Machine-learning estimates, not calculations

1. monoclinic ZrO2 (space group P21/c), (W_Zr + Sr_Zr) complex: ML-estimated DFT-HSE06 (remark: shallow levels aren't counted) (2+/0) thermodynamic transition level above the valence band edge 0.88 eV
2. alpha-quartz SiO2 (space group P3221), (K_i + K_i) complex: ML-estimated DFT-HSE06 (remark: shallow levels aren't counted) (2+/0) thermodynamic transition level above the valence band edge 5.05 eV
3. 4H-SiC (space group P63mc), (Be_i + N_C) complex: ML-estimated DFT-HSE06 (remark: shallow levels aren't counted) (+/0) thermodynamic transition level above the valence band edge 3.11 eV
4. InGaZnO4 (space group P2/m), (Mn_i + Li_Zn) complex, ordered alloy phase: ML-predicted DFT-HSE06 (remark: shallow levels aren't counted) (2+/+) thermodynamic transition level above the valence band edge 1.57 eV
5. ZrSiO4 (space group I41/amd), complex formed by interstitial vanadium and the silicon vacancy: ML-DFT-HSE06 (remark: shallow levels aren't counted) (-/2-) thermodynamic transition level above the valence band edge 3.61 eV
6. zinc-blende InP (space group F-43m), Mn on In's site next to Zn on In's site: ML-predicted DFT-HSE06 (remark: shallow levels aren't counted) (+/0) thermodynamic transition level above the valence band edge 0.01 eV
7. h-BN, (Sn_B + Mg_B) complex: ML-predicted DFT-HSE06 (remark: shallow levels aren't counted) (2+/+) thermodynamic transition level above the valence band edge 0.44 eV
8. diamond (C), (H_i + P_C) complex: ML-predicted DFT-HSE06 (remark: shallow levels aren't counted) (+/0) thermodynamic transition level above the valence band edge 2.22 eV
9. rutile GeO2 (space group P42/mnm), Se on O's site next to a vacancy of O: ML-DFT-HSE06 (remark: shallow levels aren't counted) (2+/0) thermodynamic transition level above the valence band edge 2.7 eV
10. sinoite (Si2N2O), (Co_i + P_Si) complex: ML-predicted DFT-HSE06 (remark: shallow levels aren't counted) (2+/0) thermodynamic transition level above the valence band edge 3.18 eV
11. zinc blende Si0.5Ge0.5, (Sb_Si + Bi_Ge) complex, ordered alloy phase: estimated DFT-HSE06 (remark: shallow levels aren't counted) (+/0) thermodynamic transition level above the valence band edge 0.84 eV
12. bixbyite In2O3 (space group Ia-3), (Ti_In + Be_In) complex: ML-predicted DFT-HSE06 (remark: shallow levels aren't counted) (+/0) thermodynamic transition level above the valence band edge 0.86 eV
13. alpha-SnO (space group P4/nmm), (Na_Sn + Cd_Sn) complex: ML-estimated DFT-HSE06 (remark: shallow levels aren't counted) acceptor ionization energy (0/-) 0.13 eV
14. HfZrO4 (space group Pc), K on Hf's site next to N on O's site, an ordered alloy: surrogate DFT-HSE06 (remark: shallow levels aren't counted) (2+/+) thermodynamic transition level above the valence band edge 1.67 eV
15. sphalerite ZnSe, (Sn_Zn + F_Se) complex: ML-DFT-HSE06 (remark: shallow levels aren't counted) (+/-) thermodynamic transition level above the valence band edge 2.17 eV
16. monoclinic HfO2 (space group P21/c), Nb on Hf's site next to Ta on Hf's site: ML-predicted DFT-HSE06 (remark: shallow levels aren't counted) (+/0) thermodynamic transition level above the valence band edge 4.25 eV